Calculated results with some random noise added

Q: What does approximate HSE06 give for migration of interstitial helium in In2O3 in Ia-3 (bixbyite, charge 0)?
A: The hopping barrier for long-range diffusion (in all three dimensions) is 0.62 eV.

Q: What does approximate r2SCAN give for Cr(i) in the +1 charge state in SiC in F-43m (3C, unpaired electrons: 5)?
A: The diffusion barrier (in all three dimensions) is 2.8 eV.

Task: estimate the approximate HSE06 result for C on the O sublattice adjacent to the Si-on-Hf substitution in polar orthorhombic HfO2.
Answer: thermodynamic charge transition level (+2/+1) from the valence band 3.26 eV

Q: What does approximate HSE06 give for a Sc atom occupying a Ga site next to a Zn atom occupying a Ga site in wurtzite GaN?
A: The ε(0/-1) − E_V is 0.16 eV.

Q: What does approximate HSE06 give for a nearest-neighbor pair of interstitial O and Zr in place of one Si atom in alpha-quartz SiO2 in P3221?
A: The depth of the 0/-1 level below the CBM is 3.65 eV.

Task: estimate the approximate HSE06 result for vacancy-mediated Al_Ga (V_Ga partner) with charge -3 in zinc-blende GaP.
Answer: migration barrier (in all three dimensions) 2.22 eV

Task: estimate the approximate HSE06 result for a P_Si substitution beside F substituting for O in zircon, ZrSiO4 (remark: the host may rearrange around F_O(-1)).
Answer: energy gain upon F_O(-1) + P_Si(+1) → F_O–P_Si(0) 2.28 eV

Q: What does approximate HSE06 give for the La interstitial with charge +3 in MgO (rock-salt) (remark: In r2SCAN a form with the displaced host atom further from the guest, or the host further rearranged, lies up to 0.9 eV below the lowest compact form; The r2SCAN search in 128 sites also met a path whose top is at only about 2.7 eV)?
A: The long-range migration barrier (in all three dimensions) is 4.94 eV.

Q: What does approximate HSE06 give for Mg on Zr's site next to Ta on Zr's site in monoclinic ZrO2 in P21/c?
A: The transition level above valence band (-1/-2) is 3.99 eV.

Task: estimate the approximate HSE06 result for a vacant O site and one Ga atom in place of a host Al atom on neighbouring sites in alpha-Al2O3.
Answer: binding energy in the neutral charge state 0.9 eV

Task: estimate the approximate HSE06 result for a single Si atom replacing Hf as a nearest neighbour of W at a site normally held by Hf in Hf0.5Zr0.5O2 in hafnia's polar orthorhombic form, with Hf and Zr in alternate (001) planes.
Answer: charge-conserving binding energy for Si_Hf(+1) + W_Hf(+2) → Si_Hf–W_Hf(+3) 0.33 eV

Q: What does approximate r2SCAN give for diffusing P interstitials, q = +5 in TiO2 (rutile) (remark: In r2SCAN a form with the displaced host atom further from the guest, or the host further rearranged, lies up to 0.5 eV below the lowest compact form)?
A: The hopping barrier for long-range diffusion (along [0 0 1]) is 0.54 eV.

Q: What does approximate HSE06 give for a Na_Ca substitution next to Y replacing a Ca atom in CaF2 in Fm-3m (remark: the host may rearrange around Na_Ca–Y_Ca(-2))?
A: The energy of the 0/-2 transition above the valence band top is 9.06 eV.

Task: estimate the approximate HSE06 result for a nearest-neighbor pair of a vacancy on the nitrogen site and titanium in place of one silicon atom in β-Si3N4.
Answer: charge-conserving binding energy for Ti_Si(-1) + v_N(-1) → Ti_Si–v_N(-2) 2.11 eV

Q: What does approximate HSE06 give for a complex of Bi at a Ge site and a vacancy on the Ge site in diamond-cubic Ge in Fd-3m?
A: The binding energy evaluated at mid-gap is 1.66 eV.

Task: estimate the approximate HSE06 result for S at a C site paired with Sn replacing a C atom in C in Fd-3m.
Answer: transition level above valence band (+2/+1) 2.77 eV

Q: What does approximate HSE06 give for the Si_As-V_Ga complex in cubic GaAs (remark: Si_As–v_Ga(0) can rearrange into a lower defect; Si_As–v_Ga can rearrange into a lower defect)?
A: The transition level above valence band (0/-2) is 1.21 eV.

Q: What does approximate HSE06 give for Sn_int^+4 in rutile GeO2?
A: The energy barrier for diffusion (excluding formation) (along [0 1 0]) is 1.97 eV.

Task: estimate the approximate HSE06 result for an interstitial N atom and substitutional Ge on the Al site on neighbouring sites in wurtzite AlN.
Answer: binding energy, neutral complex from neutral partners 3.76 eV

Q: What does approximate HSE06 give for the Li_Zn-H_i pair in crystalline InGaZnO4, with Ga and Zn ordered in rows?
A: The charge-conserving binding energy for Li_Zn(0) + H_i(+1) → Li_Zn–H_i(+1) is 0.55 eV.

Task: estimate the approximate r2SCAN result for the 0 state of Pt_int in ZnSe (zinc-blende).
Answer: migration barrier (in all three dimensions) 0.87 eV

Q: What does approximate r2SCAN give for the +3 state of Ga atom at an interstitial site in orthorhombic YF3?
A: The activation energy for migration (along [0 1 0]) is 2.57 eV.

Task: estimate the approximate HSE06 result for the Cl_O-V_O complex in Cu2O in Pn-3m.
Answer: binding energy (positive if they attract) (Cl_O(0) + v_O(0) → Cl_O–v_O(0)) 0.7 eV

Task: estimate the approximate HSE06 result for the 1NN complex of Au at a site normally held by Si with the C interstitial in diamond cubic Si in Fd-3m (remark: Au_Si–C_i can rearrange into a lower defect).
Answer: complex binding energy for total charge 0 1.11 eV

Q: What does approximate HSE06 give for interstitial arsenic diffusion in YOF in R-3m (rhombohedral, charge -1) (remark: The lowest form's or the saddle's largest moves, in the smaller cell and then in HSE06, add up to over 0.8 Å, so HSE06's value is less sure)?
A: The activation energy for migration (in all three dimensions) is 1 eV.

Q: What does approximate HSE06 give for the nearest-neighbour pair of a vacancy left by a missing O atom and Ti substituting for Hf in hafnon, HfSiO4?
A: The -1/-2 thermodynamic level (from VBM) is 5.2 eV.

Q: What does approximate HSE06 give for Fe on Ga's site next to Mg on Ga's site in β-Ga2O3?
A: The thermodynamic charge transition level (0/-1) from the valence band is 1.5 eV.

Q: What does approximate HSE06 give for In in place of one Cd atom beside a Ga_Cd substitution in zinc-blende CdTe in F-43m?
A: The +2/0 transition level relative to the CBM (downward) is -0.24 eV.

Task: estimate the approximate HSE06 result for a vacancy left by a missing B atom with Be substituting for B as its nearest neighbour in cubic BN (remark: Be_B–v_B can rearrange into a lower defect).
Answer: E(-1/-2) − E_VBM 2.63 eV

Task: estimate the approximate HSE06 result for the 1NN complex of the H interstitial with the Mg_Zn substitutional defect in wurtzite ZnO in P63mc.
Answer: Fermi-level-dependent binding energy at the conduction band's bottom 0.04 eV

Q: What does approximate HSE06 give for the C_Si-Sb_Si complex in SiGe, ordered as zinc blende (the real alloy is random) (remark: C_Si–Sb_Si(+1) can rearrange into a lower defect; C_Si(0) can rearrange into a lower defect)?
A: The energy gain upon C_Si(0) + Sb_Si(+1) → C_Si–Sb_Si(+1) is 0.11 eV.

Q: What does approximate HSE06 give for a vacant In site and a single Te atom replacing As on neighbouring sites in In0.5Ga0.5As, with In and Ga in alternate (001) planes (the real alloy is mostly random) (remark: v_In can rearrange into a lower defect)?
A: The binding energy (positive if they attract) (between neutral defects) is 1.21 eV.